Calculated results with some random noise added

## InGaZnO4 (indium gallium zinc oxide) (P2/m, monoclinic), F_O-N_O associate, chemically ordered alloy
approximate DFT-HSE06 results
(+1/0) defect level below the bottom of the conduction band: 1.17 eV

## bulk 2H-molybdenum(IV) sulfide (P6_3/mmc, hexagonal), interstitial gold (Au_i) diffusion, q=+1
approximate DFT-r2SCAN results
remark: r2SCAN's barrier changed by -0.11 eV from the smaller supercell to the larger, so it may not be converged in the cell's size
Em in the (0 0 1) plane: 0.24 eV